Predictions of a model fitted to DFT for materials that may not exist

[ML-HSE06 + spin-orbit coupling] interface of Al0.375In0.625As with In0.25Al0.75As0.5625Sb0.4375 (substrate: GaSb(110)) (remark: this method failed a lab check): conduction band lineup (In0.25Al0.75As0.5625Sb0.4375 measured from In0.625Al0.375As) = 0.7 eV